Machine-learning estimates

ML-r²SCAN+rVV10 run on Ba3Ir4B4 (barium iridium boride) [I4/mmm, no. 139] finished: estimated E_g = 0.00 eV
ML-r²SCAN+rVV10 run on monolayer PtS2 on Ti(0001) finished: unrelaxed work of separation W_sep = 5.71 J m⁻²